Estimates for ideal, clean interfaces

ML-estimated r2SCAN+rVV10 predicts that TiC(100) [Fm-3m] on a RbN3(001) [I4/mcm] substrate (remark: this method failed a lab check: work of separation) has an ideal work of separation (W_sep) of 1.12 J/m².
ML-estimated r2SCAN+rVV10 predicts that LaMg(110) [Pm-3m] on a LaCu2(10-11) [P6/mmm] substrate has an ideal work of separation (W_sep) of 1.83 J/m².
ML-estimated r2SCAN+rVV10 gives Pd4Se(001) [P-421c] on a Ta5N6(10-10) [P63/mcm] substrate an ideal work of separation (W_sep) of 3.95 J/m².
ML-estimated r2SCAN+rVV10 gives P63/mmc Zr(0001) on Pm-3m NdCd(110) an ideal work of separation (W_sep) of 2.55 J/m².
ML-estimated r2SCAN+rVV10 gives HfSiS(001) [P4/nmm] on a NaBr(100) [Fm-3m] substrate (remark: this method failed a lab check: work of separation) an ideal work of separation (W_sep) of 0.22 J/m².
ML-estimated r2SCAN+rVV10 gives Fm-3m Cu(110) on Fm-3m ZrO2(111) (remark: this method failed a lab check: work of separation) an ideal work of separation (W_sep) of 1.08 J/m².
ML-estimated r2SCAN+rVV10 predicts that Ti2AlC(0001) [P63/mmc] on a Mo3Te4(10-11) [R-3] substrate has an ideal work of separation (W_sep) of 2.64 J/m².
ML-estimated r2SCAN+rVV10 predicts that TaSi2(10-10) [P6422] on a KH(110) [Fm-3m] substrate (remark: this method failed a lab check: work of separation) has an ideal work of separation (W_sep) of 1.29 J/m².
ML-estimated r2SCAN+rVV10 predicts that ZnSnP2(100) [I-42d] on a CoAsS(010) [Pca21] substrate has an ideal work of separation (W_sep) of 1.04 J/m².
ML-estimated r2SCAN+rVV10 predicts that P-6m2 NbN(10-11) on Fm-3m TiC(100) has an ideal work of separation (W_sep) of 3.21 J/m².
ML-estimated r2SCAN+rVV10 predicts that Pnma PtSi(101) on P42/mnm RuO2(100) has an ideal work of separation (W_sep) of 2.03 J/m².
ML-estimated r2SCAN+rVV10 predicts that In(001) [I4/mmm] on an InBi(001) [P4/nmm] substrate has an ideal work of separation (W_sep) of 0.59 J/m².